Surrogate-model predictions for materials that may not exist (not calculations).

## K₃(GeO₃)F [R3̄c, no. 167], (101̄4) slab
ML-r2SCAN meta-GGA results
surface energy σ: 0.40 J m⁻²

## VB(101) covered by Pt(001)
ML-r²SCAN+rVV10 results
remark: this method failed a lab check
work of separation: 4.87 J m⁻²

## osmium iron silicide Os₁₁FeSi₁₂ [P3, no. 143]
ML-r²SCAN, quasi-harmonic to first order results
r2SCAN-calculated average linear thermal expansivity at T = 300 K: 4.5 10⁻⁶/K

## fcc Al, barium dissolved at low concentration
ML-r2SCAN meta-GGA results
heat of solution ΔH_sol from the pure element: 3.25 eV

## La₂YSi₆N₁₁ [Pm3̄m, no. 221]
ML-HSEsol results
estimated band gap: 3.78 eV

## C₁₂H₁₈Co₃N₄O₁₈ [P1̄, no. 2]
ML-r²SCAN+U, with HSE06's ε∞ results
static dielectric constant: 5.12

## TiSi7Se12O4 [Pm], O migration by the vacancy mechanism, charge: -2, path: the easiest
ML-r²SCAN on a learned potential's paths results
activation barrier for hopping: 1.29 eV

## Cd₃Sb₃SO₇F₅ [Cm, no. 8]
ML-r²SCAN+rVV10 results
E_f: -1.83 eV/atom

## TiO2-terminated SrTiO₃(001) covered by Ag(111)
ML-r²SCAN+rVV10 results
remark: this method failed a lab check
work of separation: 0.84 J m⁻²

## (Y,Ta)Ox-inserted amorphous SiO₂/HfO₂ (inserted cations: 75% Y, 25% Ta)
ML-r2SCAN meta-GGA results
remark: a learned potential made the glass; this method failed a lab check; the HfO2 is largely crystalline
threshold voltage shift: -0.284 V

## Fd3̄m LaRu₂(100) on top of I4̄3d Sc₄C₃(100)
ML-r²SCAN+rVV10 results
remark: this method failed a lab check
work of separation: 3.27 J m⁻²

## MgZn₂SO₂ [Cc, no. 9], (010) slab
an ML model of the study of adsorption in HSE06 (starting from r²SCAN+rVV10's structures) results
O adsorption energy (HSE06): 2.52 eV

## lithium magnesium tantalum oxide LiMgTaO₄ [Cmcm, no. 63]
ML-r2SCAN meta-GGA results
static dielectric constant: 9.5

## Sc₂O₃(110) covered by Pt₃Sn(111)
ML-r²SCAN+rVV10 with HSE06 band edges results
barrier height ΦBn: 2.86 eV

## intermetallic MnAlIn₂ [P2₁/c, no. 14]
ML-r2SCAN meta-GGA results
estimated band gap: 0.00 eV

## intermetallic Y₃Au₄Ga₄ [Immm, no. 71], (411) slab
ML-r2SCAN meta-GGA results
work function Φ: 3.86 eV

## a-Ge-S-Te-Sb (22 at.% S, 16 at.% Te and 15 at.% Sb, balance Ge)
an ML model of a learned potential results
volumetric mass density: 4.75 g/cm^3

## strontium silver telluride SrAg₂Te₂ [P3̄m1, no. 164], (011̄2) slab
ML-r²SCAN+rVV10 results
surface energy σ: 0.45 J m⁻²

## interface of SrHfO₃ with NaSbO₃ on a (001) PbZr₀.₂₅Sn₀.₇₅O₃ substrate
an ML model of a dielectric-dependent hybrid+SOC results
remark: this method failed a lab check
electron barrier from SrHfO₃ into NaSbO₃: -3.92 eV

## HfAl₃ on top of AlGaN₂(101̄0)
ML-r²SCAN with HSE06 band edges results
remark: this method failed a lab check
barrier height ΦBn: 1.40 eV

## amorphous aluminum tantalum oxide (Al₀.₇₃Ta₀.₂₇O₁.₇₇)
ML-r2SCAN meta-GGA results
remark: a learned potential made the glass
estimated energy gap including band tails: 3.91 eV

## PaO(BO₃) [Amm2, no. 38]
ML-r2SCAN meta-GGA results
isotopically pure average lattice thermal conductivity at 300 K (r2SCAN, BTE): 5.1 W/m·K

## Nb(110) on PtSi(011) (MnP structure)
ML-r²SCAN+rVV10 results
remark: this method failed a lab check
work of separation: 3.72 J m⁻²

## intermetallic RhSnMg₂ [I4/mmm, no. 139]
ML-r2SCAN meta-GGA results
bulk modulus B: 91 GPa